Estimates for ideal, clean interfaces

We ran surrogate r2SCAN+rVV10 on MgPdF6 (01-12) (R-3) on top of GdGaO3 (110) (Pnma) and found that its work of separation per unit area is 2.35 J m⁻².
We ran surrogate r2SCAN+rVV10 on VIr3 (111) (Pm-3m) on top of MgH2 (101) (P4_2/mnm) (remark: this method failed a lab check: work of separation) and found that its work of separation per unit area is 2.57 J m⁻².
We ran surrogate r2SCAN+rVV10 on NdCd (110) (Pm-3m) on top of BaNb4O6 (100) (P4/mmm) and found that its work of separation per unit area is 2.28 J m⁻².
When I4/mcm Ta2B(101) on Fm-3m LuS(100) is calculated with surrogate r2SCAN+rVV10, the work of separation per unit area is 2.91 J m⁻².
When Fm-3m LiF(100) on I-42d CuBS2(110) is calculated with surrogate r2SCAN+rVV10, the work of separation per unit area is 0.23 J m⁻².
We ran surrogate r2SCAN+rVV10 on TbTe (100) (Fm-3m) on top of Ti3AlN (100) (Pm-3m) and found that its work of separation per unit area is 1.4 J m⁻².
We ran surrogate r2SCAN+rVV10 on I41/amd WB(001) on Fm-3m NdTe(100) and found that its work of separation per unit area is 2.03 J m⁻².
We ran surrogate r2SCAN+rVV10 on Fd-3m ZrMo2(111) on Cmc21 Si2N2O(110) (remark: this method failed a lab check: work of separation) and found that its work of separation per unit area is 3.15 J m⁻².
We ran surrogate r2SCAN+rVV10 on Sr (10-10) (P6_3/mmc) on top of TiAlN2 (110) (P4/mmm) [rock salt (100)] and found that its work of separation per unit area is 0.65 J m⁻².
We ran surrogate r2SCAN+rVV10 on PaN (100) (Fm-3m) on top of VN (100) (Fm-3m) and found that its work of separation per unit area is 2.35 J m⁻².
When P-4m2 CdZnTe2(100) [zincblende (110)] on Fm-3m KCl(110) is calculated with surrogate r2SCAN+rVV10, the work of separation per unit area is 0.5 J m⁻².
When Al (100) (Fm-3m) on top of YIr2 (100) (Fd-3m) is calculated with surrogate r2SCAN+rVV10, the work of separation per unit area is 4.06 J m⁻².
When RuO2 (110) (P4_2/mnm) on top of FeRh (100) (Pm-3m) is calculated with surrogate r2SCAN+rVV10, the work of separation per unit area is 4.23 J m⁻².
When Ta2B (001) (I4/mcm) on top of Al (100) (Fm-3m) is calculated with surrogate r2SCAN+rVV10, the work of separation per unit area is 3.96 J m⁻².
We ran surrogate r2SCAN+rVV10 on ScGe (010) (Cmcm) on top of Ba2ZrS4 (001) (I4/mmm) (remark: this method failed a lab check: work of separation) and found that its work of separation per unit area is 0.93 J m⁻².
When Ba3SnO (110) (Pm-3m) on top of AlAs (110) (F-43m) is calculated with surrogate r2SCAN+rVV10 (remark: this method failed a lab check: work of separation), the work of separation per unit area is 0.9 J m⁻².
When NiAs (10-11) (P6_3/mmc) on top of NaLuS2 (0001) (R-3m) is calculated with surrogate r2SCAN+rVV10 (remark: this method failed a lab check: work of separation), the work of separation per unit area is 0.69 J m⁻².
When Fm-3m Ca(110) on P4/mmm TiAl(101) is calculated with surrogate r2SCAN+rVV10, the work of separation per unit area is 1.64 J m⁻².
When Hf5Al3N (10-10) (P6_3/mcm) on top of Zr5Si3 (10-10) (P6_3/mcm) is calculated with surrogate r2SCAN+rVV10, the work of separation per unit area is 4.19 J m⁻².
We ran surrogate r2SCAN+rVV10 on ZrMo2 (110) (Fd-3m) on top of NbIr (110) (P4/mmm) and found that its work of separation per unit area is 5.06 J m⁻².
When I4/mcm Mo2B(101) on Fm-3m LiI(110) is calculated with surrogate r2SCAN+rVV10 (remark: this method failed a lab check: work of separation), the work of separation per unit area is 1.01 J m⁻².
When WTe2 (001) (Pmn2_1) on top of YVO4 (110) (I4_1/amd) is calculated with surrogate r2SCAN+rVV10 (remark: this method failed a lab check: work of separation), the work of separation per unit area is 0.32 J m⁻².
We ran surrogate r2SCAN+rVV10 on Pd3Sn (110) (Pm-3m) on top of BiOBr (001) (P4/nmm) (remark: this method failed a lab check: work of separation) and found that its work of separation per unit area is 0.82 J m⁻².
We ran surrogate r2SCAN+rVV10 on Sr2Ru3O10 (10-1) (C2/m) on top of AlGaAs2 (001) (P-4m2) [zincblende (100)] (remark: this method failed a lab check: work of separation) and found that its work of separation per unit area is 1.92 J m⁻².
When TaAs2 (20-1) (C2/m) on top of VNi3 (001) (I4/mmm) is calculated with surrogate r2SCAN+rVV10, the work of separation per unit area is 3.62 J m⁻².
When I4/mcm Mo5Ge3(100) on Fm-3m Cu(100) is calculated with surrogate r2SCAN+rVV10, the work of separation per unit area is 2.62 J m⁻².
When Fm-3m Ag(100) on I23 Bi12GeO20(110) is calculated with surrogate r2SCAN+rVV10 (remark: this method failed a lab check: work of separation), the work of separation per unit area is 0.68 J m⁻².
When YbHg (110) (Pm-3m) on top of ScAs (100) (Fm-3m) is calculated with surrogate r2SCAN+rVV10, the work of separation per unit area is 1.44 J m⁻².
We ran surrogate r2SCAN+rVV10 on Sr4P2O (001) (I4/mmm) on top of PdS2 (001) (Pbca) and found that its work of separation per unit area is 0.73 J m⁻².
When BiOF (001) (P4/nmm) on top of InF3 (0001) (R-3c) is calculated with surrogate r2SCAN+rVV10, the work of separation per unit area is 0.45 J m⁻².
We ran surrogate r2SCAN+rVV10 on PtGe2 (110) (Pnnm) on top of HfIr3 (100) (Pm-3m) and found that its work of separation per unit area is 4.05 J m⁻².
We ran surrogate r2SCAN+rVV10 on Pt (100) (Fm-3m) on top of MgGeP2 (100) (I-42d) (remark: this method failed a lab check: work of separation) and found that its work of separation per unit area is 3.58 J m⁻².